Approximate values from a learned model for possibly hypothetical materials (not simulated directly).

BaGa2GeN4 [I-42m, no. 121], Li_Ba / ML-DD-RSH-CAM (remark: further charges may be stable) / transition level above valence band (0/-1) 0.7 eV
Ge6As5Pt [P-62m, no. 189] / ML-r²SCAN / predicted band gap 0.0 eV
amorphous Te58Hf29Y13 oxide / ML-r2SCAN+rVV10 (remark: a learned potential made the glass) / Young's modulus 63 GPa
LiCu5Ta2Te8 [C2] / ML-r2SCAN and r2SCAN+rVV10 / static dielectric constant 9